Surrogate-model predictions

crystal	system	method	migration barrier [eV]
4H-silicon carbide	vacancy-assisted diffusion of substitutional tungsten on silicon sites, q=+3	estimated r2SCAN	4.97